Rough figures, taken from calculations and perturbed at random.

The approximate r2SCAN+rVV10 with HSE06 band edges value of the Schottky barrier Φ_n for Pnma Ru2Si(001) on P21/c NdPO4(010) (remark: this method failed a lab check: a barrier's change between two metals on one substrate; 4f levels left out) is about 2.70 eV.
When ML MoTe2 on an Os(10-10) electrode (remark: this method failed a lab check: a barrier's change between two contacts, against spectra) is treated with approximate r2SCAN+rVV10 with HSE06 band edges, the Schottky barrier Φ_n is 0.5 eV.
The approximate r2SCAN with HSE06 band edges functional places the Schottky barrier Φ_n for a RhO2/ZnO(10-10) Schottky junction (remark: this method failed its lab check) at 0.87 eV.
If you need the Schottky barrier Φ_n for a rhombohedral Bi(0001)/tetragonal AgGaS2(110) Schottky contact (remark: this method failed a lab check: a barrier's change between two metals on one substrate), approximate r2SCAN+rVV10 with HSE06 band edges gives about 0.77 eV.
Property: Schottky barrier Φ_n; system: the scheelite-type CaWO4(112)–Cu(001) interface; approximate r2SCAN+rVV10 with HSE06 band edges value: 1.73 eV.
For P4/mmm NbRu(111) on Pmna PdP2O6(210) (remark: this method failed a lab check: a barrier's change between two metals on one substrate), the approximate r2SCAN+rVV10 with HSE06 band edges Schottky barrier Φ_n is about 3.0 eV.
Note that the approximate r2SCAN with HSE06 band edges Schottky barrier Φ_n for a RhSi/Si(111) Schottky junction, with segregated P (remark: this method failed its lab check) is 0.37 eV.
In the approximate r2SCAN with HSE06 band edges description of a La2Ni3/BP(110) Schottky junction (remark: this method failed its lab check), the Schottky barrier Φ_n is about 1.8 eV.
For reference, the approximate r2SCAN with HSE06 band edges Schottky barrier Φ_n for a SrSi/Si(111) Schottky junction, with segregated P (remark: this method failed its lab check) is about 1.27 eV.
Going by approximate r2SCAN+rVV10 with HSE06 band edges, the Schottky barrier Φ_n for a fluorite-type PrH2(111)/C-type Lu2O3(110) Schottky contact (remark: this method failed a lab check: a barrier's change between two metals on one substrate; 4f levels left out) should be about 1.51 eV.
For the Schottky barrier Φ_n for an Y/4H-SiC(0001) Schottky junction (remark: this method failed its lab check), the approximate r2SCAN with HSE06 band edges value is 0.90 eV.
In approximate r2SCAN+rVV10 with HSE06 band edges, the Schottky barrier Φ_n associated with a rhombohedral Ni3S2(01-12)/monoclinic AlGa3N4(010) [wurtzite (11-20)] Schottky contact (remark: this method failed a lab check: a barrier's change between two metals on one substrate) is 1.7 eV.
The Schottky barrier Φ_n for a hexagonal Zn(0001)/TiO2(101) [P4_2/mnm] Schottky contact (remark: this method failed a lab check: a barrier's change between two metals on one substrate), according to approximate r2SCAN+rVV10 with HSE06 band edges, is 0.88 eV.
According to approximate r2SCAN+rVV10 with HSE06 band edges, the Schottky barrier Φ_n for Fm-3m LaSe(100) on F-43m GaSb(100) (remark: this method failed a lab check: a barrier's change between two metals on one substrate) equals 0.28 eV.
Approximate r2SCAN with HSE06 band edges Schottky barrier Φ_n for a Hf3Rh5/Si(111) Schottky junction (remark: this method failed its lab check): about 0.4 eV.
When a CaGe2/4H-SiC(0001) Schottky junction (remark: this method failed its lab check) is treated with approximate r2SCAN with HSE06 band edges, the Schottky barrier Φ_n is 1.29 eV.
In the case of a PdSb2/Si(111) Schottky junction (remark: this method failed its lab check), the Schottky barrier Φ_n from approximate r2SCAN with HSE06 band edges is 1.23 eV.
For reference, the approximate r2SCAN+rVV10 with HSE06 band edges Schottky barrier Φ_n for the scheelite-type CaMoO4(001)–Pb(001) interface is 0.90 eV.
